formula; symmetry; functional; electron effective mass [m_e]
La11Y5O24; C2; ML-r2SCAN; 0.7